{"compound": "LaPdIn5", "space_group": "P4/mmm, tetragonal", "system": "neutral V_In defect, In-rich regime", "method": "ML-DFT (PBEsol)", "formation energy [eV]": 0.9}
{"compound": "SrPSe", "space_group": "Pbcn, orthorhombic", "system": "neutral V_Se defect, Se-rich regime", "method": "ML-DFT (r2SCAN)", "formation energy [eV]": 3.3}
{"compound": "IrPt3Si2", "space_group": "P-4m2, tetragonal", "system": "neutral V_Si defect, Si-rich regime", "method": "ML-DFT (r2SCAN)", "formation energy [eV]": 3.6}
{"compound": "SnIr2S5", "space_group": "P2/m, monoclinic", "system": "neutral V_S defect, S-rich regime", "method": "ML-r2SCAN+rVV10", "formation energy [eV]": 2.2}
{"compound": "RaSrSiTe4", "space_group": "P21/m", "system": "neutral Te vacancy, Te-rich", "method": "ML-DFT (r2SCAN)", "formation energy [eV]": 1.7}
{"compound": "Ti4In5AgSe8S6", "space_group": "Fmmm, orthorhombic", "system": "neutral V_Se defect, Se-rich regime", "method": "ML-r2SCAN+rVV10", "formation energy [eV]": 2.1}
{"compound": "Ga3InSb4", "space_group": "P-43m, cubic", "system": "neutral V_Ga defect, Ga-rich regime", "method": "ML-r2SCAN+rVV10", "formation energy [eV]": 2.0}
{"compound": "Fe2Cu2TeO8", "space_group": "Pm, monoclinic", "system": "neutral V_O defect, O-rich regime", "method": "ML-DFT (r2SCAN)", "formation energy [eV]": 1.9}
{"compound": "SmScGe2O7", "space_group": "P21/c, monoclinic", "system": "neutral V_O defect, O-rich regime", "method": "ML-hybrid DFT (HSE06)", "formation energy [eV]": 3.4}
{"compound": "Mn3V2Ge3Rh2", "space_group": "Pnma, orthorhombic", "system": "neutral v_V defect, V-rich regime", "method": "ML-DFT (r2SCAN)", "formation energy [eV]": 1.3}
{"compound": "CoSi3", "space_group": "Cmce, orthorhombic", "system": "neutral V_Si defect, Si-rich regime", "method": "ML-DFT (r2SCAN)", "formation energy [eV]": 1.3}
{"compound": "Ba7ScMnNb15O48", "space_group": "P1", "system": "neutral O vacancy, O-rich", "method": "ML-DFT (r2SCAN)", "formation energy [eV]": 2.5}
{"compound": "La2HfIn9", "space_group": "P4/mmm, tetragonal", "system": "neutral V_In defect, In-rich regime", "method": "ML-DFT (r2SCAN)", "formation energy [eV]": 0.7}
{"compound": "Cu2CdSiSe2S2", "space_group": "C2, monoclinic", "system": "neutral V_S defect, S-rich regime", "method": "ML-r2SCAN+rVV10", "formation energy [eV]": 2.8}
{"compound": "RbScBiAsS5", "space_group": "P-1, triclinic", "system": "neutral V_S defect, S-rich regime", "method": "ML-DFT (r2SCAN)", "formation energy [eV]": 1.5}
{"compound": "SrAg2S2", "space_group": "P-3m1", "system": "neutral Ag vacancy, Ag-rich", "method": "ML-r2SCAN+rVV10", "formation energy [eV]": 0.8}
{"compound": "Sc2Pd4Au3", "space_group": "C2/m, monoclinic", "system": "neutral V_Au defect, Au-rich regime", "method": "ML-r2SCANh", "formation energy [eV]": 1.3}
{"compound": "K2P4S7", "space_group": "C2/c", "system": "neutral S vacancy, S-rich", "method": "ML-DFT (r2SCAN)", "formation energy [eV]": 1.0}
{"compound": "Sc9SnSb4Te6Se", "space_group": "P3m1, trigonal", "system": "neutral V_Sn defect, Sn-rich regime", "method": "ML-r2SCAN+rVV10", "formation energy [eV]": 1.0}
{"compound": "Ca3HfC5O14", "space_group": "Cmce, orthorhombic", "system": "neutral V_C defect, C-rich regime", "method": "ML-DFT (r2SCAN)", "formation energy [eV]": 4.5}
{"compound": "SmNbB4", "space_group": "P-3m1, trigonal", "system": "neutral V_Sm defect, Sm-rich regime", "method": "ML-DFT (r2SCAN)", "formation energy [eV]": 3.9}
{"compound": "ZnCd2BaSe4", "space_group": "Pmn21, orthorhombic", "system": "neutral V_Se defect, Se-rich regime", "method": "ML-DFT (r2SCAN)", "formation energy [eV]": 2.8}
{"compound": "ZrSeS", "space_group": "P21/m, monoclinic", "system": "neutral V_Zr defect, Zr-rich regime", "method": "ML-r2SCAN+rVV10", "formation energy [eV]": 7.3}
{"compound": "cadmium manganite", "space_group": "I41/amd, tetragonal", "system": "neutral V_O defect, O-rich regime", "method": "ML-r2SCAN+U", "formation energy [eV]": 3.8}